Output of a DFT surrogate

Calculations on Sr2Pt3Al (P63/mmc) with ML-r²SCAN yield a bulk resistivity times mean free path along the axis where the product is largest of 23.1 ×10⁻¹⁶ Ω m².
With ML-r²SCAN, we obtain for Sr2NiCu (P21/m, #11) a bulk resistivity times mean free path along the axis where the product is largest of 37.5 ×10⁻¹⁶ Ω m².
Calculations on DyIr2Ga (Pnma) with ML-r²SCAN yield a bulk resistivity times mean free path along the axis where the product is largest of 32.9 ×10⁻¹⁶ Ω m².
Calculations on Ti2Cu3Sn2 (Amm2, #38) with ML-r²SCAN yield a bulk resistivity times mean free path along the axis where the product is largest of 43.4 ×10⁻¹⁶ Ω m².
Calculations on ErV2CoB2Mo (P3m1, #156) with ML-r²SCAN yield a bulk resistivity times mean free path along the axis where the product is largest of 35.5 ×10⁻¹⁶ Ω m².
With ML-r2SCAN+rVV10, we obtain for Ce4SnSe2S (Imma) a bulk resistivity times mean free path along the axis where the product is largest of 51 ×10⁻¹⁶ Ω m².
With ML-r²SCAN, we obtain for Ti6FeSi2 (P-62m, #189) a bulk resistivity times mean free path along the axis where the product is largest of 30.1 ×10⁻¹⁶ Ω m².
Calculations on Hf4FeNi (I422, #97) with ML-r²SCAN yield a bulk resistivity times mean free path along the axis where the product is largest of 23.2 ×10⁻¹⁶ Ω m².
Calculations on CoGa4 (P6/mmm) with ML-r²SCAN yield a bulk resistivity times mean free path along the axis where the product is largest of 21.9 ×10⁻¹⁶ Ω m².
Calculations on LiLa3Mg2Ag3As6 (P1, #1) with ML-r²SCAN yield a bulk resistivity times mean free path along the axis where the product is largest of 82 ×10⁻¹⁶ Ω m².
With ML-r²SCAN, we obtain for Ta3RuO (Cmcm) a bulk resistivity times mean free path along the axis where the product is largest of 24.2 ×10⁻¹⁶ Ω m².
Calculations on Mn2HgCd (I4/mmm, #139) with ML-r²SCAN yield a bulk resistivity times mean free path along the axis where the product is largest of 18.8 ×10⁻¹⁶ Ω m².
With ML-r²SCAN, we obtain for Ti6Tl4Ga11Fe5Au2 (P4mm, #99) a bulk resistivity times mean free path along the axis where the product is largest of 100 ×10⁻¹⁶ Ω m².
With ML-r²SCAN, we obtain for Ca2MgBi3Sn4 (P-4m2) a bulk resistivity times mean free path along the axis where the product is largest of 81 ×10⁻¹⁶ Ω m².
With ML-r²SCAN, we obtain for Lu2Nb4Si3C3 (C2/c, #15) a bulk resistivity times mean free path along the axis where the product is largest of 28.6 ×10⁻¹⁶ Ω m².
With ML-r²SCAN, we obtain for LaCoPdAl2 (I-4m2, #119) a bulk resistivity times mean free path along the axis where the product is largest of 26.7 ×10⁻¹⁶ Ω m².
Calculations on SrAuAl2 (Cmcm) with ML-r²SCAN yield a bulk resistivity times mean free path along the axis where the product is largest of 24.2 ×10⁻¹⁶ Ω m².
Calculations on Ba6RhAl2 (Pnnm) with ML-r²SCAN yield a bulk resistivity times mean free path along the axis where the product is largest of 102 ×10⁻¹⁶ Ω m².
Calculations on Ti2RhIn2 (C2/m, #12) with ML-r²SCAN yield a bulk resistivity times mean free path along the axis where the product is largest of 37.3 ×10⁻¹⁶ Ω m².
Calculations on Sr3Sc4Zn2In2CoIr2 (P4mm, #99) with ML-r²SCAN yield a bulk resistivity times mean free path along the axis where the product is largest of 57 ×10⁻¹⁶ Ω m².
With ML-r²SCAN, we obtain for Sc6AgGa5 (Cmmm, #65) a bulk resistivity times mean free path along the axis where the product is largest of 26.2 ×10⁻¹⁶ Ω m².
Calculations on Sc5AgAu4 (P4/mmm) with ML-r²SCAN yield a bulk resistivity times mean free path along the axis where the product is largest of 13.6 ×10⁻¹⁶ Ω m².
Calculations on Ca4MgCo (C2/c, #15) with ML-r²SCAN yield a bulk resistivity times mean free path along the axis where the product is largest of 37.7 ×10⁻¹⁶ Ω m².
Calculations on Sr6LaAgAs5 (P-31m, #162) with ML-r2SCAN+rVV10 yield a bulk resistivity times mean free path along the axis where the product is largest of 235 ×10⁻¹⁶ Ω m².
Calculations on YAg3Au4 (P4/mmm, #123) with ML-r²SCAN yield a bulk resistivity times mean free path along the axis where the product is largest of 16.6 ×10⁻¹⁶ Ω m².
With ML-r²SCAN, we obtain for SrCu2Pt2 (I4/mmm, #139) a bulk resistivity times mean free path along the axis where the product is largest of 25.2 ×10⁻¹⁶ Ω m².
Calculations on LaCoSiN (P4/nmm, #129) with ML-r²SCAN yield a bulk resistivity times mean free path along the axis where the product is largest of 21.3 ×10⁻¹⁶ Ω m².
With ML-r²SCAN, we obtain for Sr2Ni3ZnAs4 (P-4m2, #115) a bulk resistivity times mean free path along the axis where the product is largest of 41.5 ×10⁻¹⁶ Ω m².
With ML-r²SCAN, we obtain for Ca2Pd2Zn (P4/mmm, #123) a bulk resistivity times mean free path along the axis where the product is largest of 19.1 ×10⁻¹⁶ Ω m².
With ML-r2SCAN+rVV10, we obtain for Ba3Y10Hg6Rh3O3 (R-3m, #166) a bulk resistivity times mean free path along the axis where the product is largest of 64 ×10⁻¹⁶ Ω m².
With ML-r²SCAN, we obtain for Hf3Si (I4/mmm) a bulk resistivity times mean free path along the axis where the product is largest of 16.5 ×10⁻¹⁶ Ω m².
Calculations on Zr21Ta3Al6In2 (P-6m2) with ML-r²SCAN yield a bulk resistivity times mean free path along the axis where the product is largest of 39.8 ×10⁻¹⁶ Ω m².